Estimated by a model fitted to DFT

- Cmcm YGe(111) on I41md TaAs(001): estimated r²SCAN+rVV10 W<sub>sep</sub> 3.4 J/m²
- cubic RbF(100) on double perovskite Ca<sub>3</sub>WO<sub>6</sub>(001): estimated r²SCAN+rVV10 W<sub>sep</sub> 1.09 J/m²
- orthorhombic IrGe(001) on orthorhombic Na<sub>2</sub>PtO<sub>2</sub>(011): estimated r²SCAN+rVV10 (remark: this method failed a lab check: work of separation) W<sub>sep</sub> 0.95 J/m²
- tetragonal FePt(001) on pyrite-type PtAs<sub>2</sub>(100): estimated r²SCAN+rVV10 (remark: this method failed a lab check: work of separation) W<sub>sep</sub> 3.07 J/m²
- cubic CdF<sub>2</sub>(111) on trirutile MgTa<sub>2</sub>O<sub>6</sub>(100): estimated r²SCAN+rVV10 W<sub>sep</sub> 1.26 J/m²
- C2/m Ni3Sn4(001) on Pm-3m FeCo(110): estimated r²SCAN+rVV10 W<sub>sep</sub> 3.07 J/m²
- TiSi2-type RuAl<sub>2</sub>(111) on rhombohedral BaGeF<sub>6</sub>(01-12): estimated r²SCAN+rVV10 W<sub>sep</sub> 0.81 J/m²
- hexagonal La<sub>10</sub>Si<sub>8</sub>O<sub>3</sub>(10-10) on zinc-blende ZnTe(110): estimated r²SCAN+rVV10 (remark: this method failed a lab check: work of separation) W<sub>sep</sub> 0.91 J/m²
- Ruddlesden-Popper Ba<sub>2</sub>ZrS<sub>4</sub>(001) on cubic Rb<sub>2</sub>TeCl<sub>6</sub>(100): estimated r²SCAN+rVV10 W<sub>sep</sub> 0.26 J/m²
- Y(0001) in contact with CoSi(110): estimated r²SCAN+rVV10 (remark: this method has passed no lab check, and failed one on pairs that react) W<sub>sep</sub> 3.51 J/m²
- hexagonal Zn(0001) on hexagonal AuSn(10-10): estimated r²SCAN+rVV10 W<sub>sep</sub> 1.12 J/m²
- trigonal Li<sub>2</sub>ZrF<sub>6</sub>(10-10) on orthorhombic Ca<sub>2</sub>Si(001): estimated r²SCAN+rVV10 W<sub>sep</sub> 0.51 J/m²
- cubic TmAu(100) on tetragonal ZrAl<sub>3</sub>(001): estimated r²SCAN+rVV10 W<sub>sep</sub> 2.82 J/m²
- Ga(010) in contact with Mo<sub>2</sub>C(101): estimated r²SCAN+rVV10 (remark: this method has passed no lab check, and failed one on pairs that react) W<sub>sep</sub> 3.03 J/m²
- Pm-3m TiIr3(100) on Pm-3m RbAu(100): estimated r²SCAN+rVV10 (remark: this method failed a lab check: work of separation) W<sub>sep</sub> 1.76 J/m²
- P-3m1 CaMg2As2(0001) on I4/mmm Sr3Ti2O7(001): estimated r²SCAN+rVV10 W<sub>sep</sub> 1.22 J/m²